Output of a DFT surrogate for real and hypothetical materials (not calculations)

| Compound | Space group | Functional | E-modulus [GPa] |
|---|---|---|---|
| Ag6Ge4Si4BP13 | I-4 | ML-r2SCAN | 115 |